Estimated by a model fitted to DFT

{"formula": "monoclinic HfO2", "sg": "P21/c", "case": "Be_Hf-Te_O pair", "xc": "ML-predicted HSE06", "binding energy (positive if they attract) (between neutral defects) [eV]": 4.89}
{"formula": "α-Al2O3", "sg": "R-3c", "case": "complex of Mn substituting for Al and Y substituting for Al at nearest-neighbour separation", "xc": "surrogate HSE06", "remark": "shallow levels aren't counted", "transition level above valence band (0/-1) [eV]": 3.62}
{"formula": "Si", "case": "substitutional Pt on the Si sublattice diffusing with a Si vacancy in the 0 charge state, diamond-cubic", "xc": "ML-r2SCAN", "energy barrier for diffusion (excluding formation) [eV]": 1.35}
{"formula": "Hf0.5Zr0.5O2 in hafnia's polar orthorhombic form, with Hf and Zr in alternate (001) planes", "case": "La on Zr's site next to Re on Hf's site", "xc": "ML-estimated HSE06", "binding energy, neutral complex from neutral partners [eV]": 3.35}